Approximate values from a learned model.

We ran ML-DFT (r2SCAN) on the (101) facet of orthorhombic BeGaAlSnAs4 (P222_1, orthorhombic) and found that its specific surface energy is 0.9 J/m².